Surrogate-model predictions for known or invented materials (not calculations)

According to ML-RPBE, a (1 0 2) slab of SnZn (P4/mmm, tetragonal) has a DFT-RPBE OH adsorption energy of 0.06 eV. At the ML-r2SCAN+rVV10 level, Cr(110)/Mo-terminated A15-structured Mo₃Si(001) (remark: this method failed a lab check) shows a work of separation (WoS) of 4.02 J/m².